Estimated by a model fitted to DFT

Calculations on a substitutional Si impurity at the Hf site next to a substitutional Fe impurity at the Hf site (Si$_{\mathrm{Hf}}$–Fe$_{\mathrm{Hf}}$) in orthorhombic hafnium oxide in #29 with surrogate HSE06 yield a binding energy (positive if they attract) (Fe_Hf(-2) + Si_Hf(0) → Fe_Hf–Si_Hf(-2)) of 0.36 eV.
With ML-estimated HSE06, we obtain for a Cl interstitial defect next to a Si monovacancy (Cl$_{\mathrm{i}}$–V$_{\mathrm{Si}}$) in 4H-silicon carbide a binding energy (positive if they attract) (between neutral defects) of 5.77 eV.